crystal, symmetry, method, refractive index at 589 nm (along c)
As2O2Sr5, Fmmm, ML-r2SCAN+rVV10 shifted to the HSE06 gap, 2.88
AgBr4KNi, P4_2/m, ML-r2SCAN+U+rVV10 shifted to the HSE06 gap, 2.01
C11H14N4O7, P-1, ML-r2SCAN shifted to the HSE06 gap, 1.80
I4Mn3O4Y2, Cmce, ML-r2SCAN+U+rVV10 shifted to the HSE06 gap, 2.11
MgN2Si, Pnma, ML-r2SCAN shifted to the HSE06 gap, 2.02
LaN8Na4Pa3, R-3m, ML-r2SCAN shifted to the HSE06 gap, 2.29
F6GaIn2Na, R-3, ML-r2SCAN shifted to the HSE06 gap, 1.86
KNaGaSbSe4, P-1, ML-r2SCAN+rVV10 shifted to the HSE06 gap, 2.75
K2LiRh3F12, R-3m, ML-r2SCAN shifted to the HSE06 gap, 1.65
BeMgO2, P-4m2, ML-r2SCAN shifted to the HSE06 gap, 1.70
Cu2Mg(PO4)2, P21/c, ML-r2SCAN+U shifted to the HSE06 gap, 1.75
RbMn(CO3)F, P-6c2, ML-r2SCAN+U shifted to the HSE06 gap, 1.54
AlBiO16Sn6, P2, ML-r2SCAN shifted to the HSE06 gap, 2.11
GaK2Te4Tl, I-42m, ML-r2SCAN+rVV10 shifted to the HSE06 gap, 3.94
Ba2Fe, Pnnm, ML-r2SCAN shifted to the HSE06 gap, 3.26
CdMg2S3, P2, ML-r2SCAN+rVV10 shifted to the HSE06 gap, 2.15
KZnUCl6, I4/mmm, ML-r2SCAN+U shifted to the HSE06 gap, 1.74
Rb2S, P31m, ML-r2SCAN+rVV10 shifted to the HSE06 gap, 1.90
GeMgSe5Si, Cm, ML-r2SCAN+rVV10 shifted to the HSE06 gap, 2.71
H7Mn4O12Sn3, P-3, ML-r2SCAN+U shifted to the HSE06 gap, 1.88
As3GaOSr4, Pbca, ML-r2SCAN shifted to the HSE06 gap, 3.18
HfS3SeW, P-6m2, ML-r2SCAN+rVV10 shifted to the HSE06 gap, 2.87
Hg3Li8Mg4P8Zn, I4_1/a, ML-r2SCAN shifted to the HSE06 gap, 3.53
Cu4GeHf2Nd2O11, Pc, ML-r2SCAN shifted to the HSE06 gap, 2.13